tetragonal ZnF2(110) on an InSe(0001) (P63/mmc) substrate
functional: ML-r2SCAN+rVV10 with HSE06 band edges
E_v(ZnF2) - E_v(InSe): -4.54 eV

cubic LiBr(100) on a tetragonal ZrGeO4(001) substrate
functional: ML-r2SCAN+rVV10 with HSE06 band edges
E_v(LiBr) - E_v(ZrGeO4): 1.71 eV

orthorhombic NdScO3(100) on a rhombohedral Al2O3(11-23) substrate
functional: ML-r2SCAN+rVV10 with HSE06 band edges
remark: 4f levels left out
E_v(NdScO3) - E_v(Al2O3): 0.41 eV

tetragonal WO3(001) on a cubic BN(110) substrate, lattice match 2
functional: ML-r2SCAN+rVV10 with HSE06 band edges
E_v(WO3) - E_v(BN): -1.39 eV